Neural-network predictions for materials that may not exist:

According to ML-DFT (r2SCAN), Ca2LaGe4Ga2 (#12) has a Drude plasma energy (maximum over directions) of 4.00 eV.

At the ML-DFT (r2SCAN) level, SnPTe3 (R-3) shows a birefringence Δn of 0.921.